Approximate values from a learned model for materials that may not exist.

ML-r²SCAN with hybrid band edges predicts that amorphous NbBO4 on InP (remark: a learned potential made the glass; this method failed a lab check) has an electron barrier of 1.6 eV.